TcB2S4O16 (No. 2) was studied in ML-HSE06, where its electronic part of the relative permittivity (εel) equals 2.62.
Within ML-HSE06, LaMg2V2In3O12 (R-3) is found to have an electronic part of the relative permittivity (εel) of 4.70.
Within ML-HSE06, on the structure from r2SCAN, TaCr5GePd5O22 (No. 1) is found to have an electronic part of the relative permittivity (εel) of 7.64.
CaH2PO4·H2O (No. 33) was studied in ML-HSE06, where its electronic part of the relative permittivity (εel) equals 2.44.
RbMgWN3 (Cmcm) was studied in ML-r2SCAN, where its ε_elec from r2SCAN equals 5.37.
Within ML-r2SCAN, In4Cu2PAsS8 (No. 81) is found to have an ε_elec from r2SCAN of 7.92.
Within ML-HSE06, SbPdO4 (Pc) is found to have an electronic part of the relative permittivity (εel) of 7.77.
CuGa5S8 (No. 111) was studied in ML-r2SCAN, where its ε_elec from r2SCAN equals 6.17.
Within ML-r2SCAN, SrMg3Ru2O8 (P-1) is found to have an electronic part of the relative permittivity (εel) of 6.31.
Sr4Tl3Ag9O10 (No. 136) was studied in ML-HSE06, where its electronic part of the relative permittivity (εel) equals 5.61.
AlTiSe3 (No. 19) was studied in ML-PBEsol+U, where its electronic part of the relative permittivity (εel) equals 9.6.
Lu3Bi3Se8O24F2 (No. 173) was studied in ML-r2SCAN, where its electronic part of the relative permittivity (εel) equals 3.78.